ML estimates for materials that may not exist:

[ML-r2SCAN+rVV10] barium yttrium indium sulfide (Ba2YInS5) in Cmc21, (110) slab: surface energy = 0.75 J/m²
[ML-r2SCAN+rVV10] (201)-oriented RuPS surface in P213: surface energy = 1.44 J/m²
[ML-r2SCAN+rVV10] cesium sulfide (Cs2S3) in C2221, (100) slab: surface energy = 0.27 J/m²
[ML-r2SCAN+rVV10] (010)-oriented CdHg2TeS2 surface in Cmc21: surface energy = 0.29 J/m²
[ML-r2SCAN+rVV10] erbium indium sulfide (Er3InS6) in Cmc21, (021) slab: surface energy = 0.77 J/m²
[ML-r2SCAN+rVV10] (11-3)-oriented K2NdSbS4 surface in Cm: surface energy = 0.46 J/m²
[ML-r2SCAN+rVV10] Na2Se in Fm-3m, (111) surface: surface energy = 0.34 J/m²
[ML-r2SCAN] lead sulfide (PbS) in I4/mmm, (103) slab: surface energy = 0.22 J/m²
[ML-r2SCAN] TaNi5 intermetallic in C2/m, (31-1) slab: surface energy = 2.50 J/m²
[ML-r2SCAN] tantalum titanium niobium sulfide (TaTiNb3S4) in C2/m, (001) slab: surface energy = 0.74 J/m²
[ML-r2SCAN] HfZrAl intermetallic in P4/nmm, (001) slab: surface energy = 1.60 J/m²
[ML-r2SCAN] CdZn3 in P63/mmc, (11-22) surface: surface energy = 0.62 J/m²
[ML-r2SCAN+rVV10] strontium tantalum oxide (SrTaO3) in Pm-3m, (210) slab: surface energy = 1.51 J/m²
[ML-r2SCAN] (111)-oriented Rb2Se2O7 surface in C2/c: surface energy = 0.17 J/m²
[ML-r2SCAN] Ta2AgRe intermetallic in Fm-3m, (331) slab: surface energy = 2.38 J/m²
[ML-r2SCAN] Ta2Ga5 intermetallic in P4/mbm, (100) slab: surface energy = 1.46 J/m²
[ML-r2SCAN] strontium magnesium germanide (SrMg2Ge2) in I4/mmm, (112) slab: surface energy = 0.71 J/m²
[ML-r2SCAN] MoReC in Pmma, (103) surface: surface energy = 3.19 J/m²
[ML-r2SCAN] barium palladium oxide (Ba6PdO8) in P21, (100) slab: surface energy = 0.56 J/m²
[ML-r2SCAN+rVV10] lanthanum magnesium oxide (La3MgO) in Cmcm, (130) slab: surface energy = 0.88 J/m²
[ML-r2SCAN] (001)-oriented ScSbO4 surface in P-1: surface energy = 1.26 J/m²
[ML-r2SCAN] (011)-oriented ordered Al2.4In1.6Si3 surface in Pmma: surface energy = 0.87 J/m²
[ML-r2SCAN] NaIn4Ru3O13 in Imma, (121) surface: surface energy = 1.25 J/m²
[ML-r2SCAN] (001)-oriented ordered K1.5Li0.5ZrTe3 surface in C2/m: surface energy = 0.29 J/m²